Estimates for ideal, clean interfaces

[surrogate r2SCAN+rVV10] P63/mcm Ti5Si3(10-11) on P63/mmc Tb(10-10): interfacial work of separation = 2.8 J m⁻²
[surrogate r2SCAN+rVV10] orthorhombic CoB(001)/orthorhombic Nb₂C(100) interface: interfacial work of separation = 5.5 J m⁻²
[surrogate r2SCAN+rVV10] normal spinel MgIn₂S₄(100)/cubic Cs₂PbCl₆(100) interface: interfacial work of separation = 0.2 J m⁻²
[surrogate r2SCAN+rVV10] Pm-3m MgAu(110) on Cc Cu2GeS3(010) (remark: this method failed a lab check: work of separation): interfacial work of separation = 1.2 J m⁻²
[surrogate r2SCAN+rVV10] B1 HoN(100)/trigonal CaCd₂Sb₂(0001) interface: interfacial work of separation = 0.7 J m⁻²
[surrogate r2SCAN+rVV10] interface between Pb(111) and MoO₂(010) (remark: this method has passed no lab check, and failed one on pairs that react): interfacial work of separation = 0.5 J m⁻²
[surrogate r2SCAN+rVV10] Fd-3m LaNi2(111) on I4/mcm V5Si3(101): interfacial work of separation = 2.8 J m⁻²
[surrogate r2SCAN+rVV10] trigonal Ti₃O(0001)/antifluorite K₂S(111) interface (remark: this method failed a lab check: work of separation): interfacial work of separation = 0.5 J m⁻²
[surrogate r2SCAN+rVV10] hexagonal AlN(112̄0)/rhombohedral perovskite PrAlO₃(101̄4) interface: interfacial work of separation = 2 J m⁻²
[surrogate r2SCAN+rVV10] P6/mmm NdGa2(0001) on P63/mmc Zr2N2S(0001) (remark: this method failed a lab check: work of separation): interfacial work of separation = 2.1 J m⁻²
[surrogate r2SCAN+rVV10] P63/mmc Co(0001) on P63/mcm Ta5N6(0001): interfacial work of separation = 3 J m⁻²
[surrogate r2SCAN+rVV10] F-43m CdTe(100) on Pm-3m KHgF3(100): interfacial work of separation = 1.2 J m⁻²